{"formula": "Ca7CuPI4N3", "sg": "P-42m", "xc": "ML-r2SCAN+rVV10", "modulus of rigidity [GPa]": 24.3}
{"formula": "trigonal Mo₃Tc₃Co₆Ti₃Zr₈", "sg": "P3̄1m", "xc": "ML-r2SCAN", "modulus of rigidity [GPa]": 66}